Approximate values: calculated results with some random noise added.

With the approximate r²SCAN (VASP, unrelaxed) functional, the dopant segregation energy referenced to the bulk for substitutional S on Si site 1 of plane 2, with 4 Si nearest neighbors, in sample 14 of an amorphous Ti0.50Si0.50 contact to Si works out to about -1.13 eV.
For a system consisting of C for Si in plane 4 (site 2, with 4 Si as neighbours) at a contact of amorphous Ti0.50Si0.50 on Si, sample 26, the approximate r²SCAN (Ansatz, unrelaxed, k points: 4) dopant segregation energy referenced to the bulk is 0.03 eV.
Evaluating the dopant segregation energy referenced to the bulk for substitutional S on Si site 1 of plane 1, with 4 Si nearest neighbors, in sample 3 of an amorphous Ni0.50Si0.50 contact to Si with approximate r²SCAN (Ansatz, on VASP's structure) gives -1.65 eV.
With approximate r²SCAN (VASP, relaxed), the dopant segregation energy referenced to the bulk for C in a void of the film (site 1, with 1 Ti as neighbours) at a contact of amorphous Ti0.50(Si,Ge)0.50 on Si0.5Ge0.5, wide sample 9 is 0.66 eV.
System: substitutional B on Si site 4 of plane 2, with 4 Si nearest neighbors, in sample 2 of an amorphous Pt0.50Si0.50 contact to Si; functional: approximate HSE06+SOC; dopant segregation energy referenced to the bulk: about -0.25 eV.
Q: What is the approximate HSE06 (VASP, unrelaxed) dopant segregation energy referenced to the bulk for the Ga impurity occupying Si site 5 in the amorphous Ti0.50Si0.50 contact film on Si (sample 9, neighbouring atoms: 7 Ti and 1 Si)? A: about -0.7 eV.
